Predictions of a model fitted to DFT for materials that may not exist (not first-principles results).

formula & symmetry & functional & shear modulus μ [GPa] \\
\hline
Ti3GeH & Pm-3m & ML-r²SCAN & 61 \\
Cd1 Hg1 Mg16 S24 Zn6 & P1 & ML-r2SCAN+rVV10 & 21.9 \\